Estimated by a model fitted to DFT

| compound | symmetry | system | functional | result |
|---|---|---|---|---|
| β-SiC | - | Pt replacing a Si atom beside Ge in place of one Si atom | estimated HSE06 | binding energy of the -2 complex -0.16 eV |
| BN | F-43m | germanium atom occupying a boron site next to sulfur substituting for nitrogen | ML-HSE06 | fixed-charge binding energy for Ge_B(-1) + S_N(+1) → Ge_B–S_N(0) 1.61 eV |
| diamond cubic Si | Fd-3m | P on Si's site next to vanadium (V, which isn't a vacancy) on Si's site | ML-estimated HSE06 | binding energy of the complex (energy cost of separating the pair) for neutral defects 1.1 eV |
| α-Al2O3 | - | interstitial Cl next to interstitial Cu | ML-predicted HSE06 | binding energy (positive if they attract) (Cl_i(+1) + Cu_i(+1) → Cl_i–Cu_i(+2)) 0.44 eV |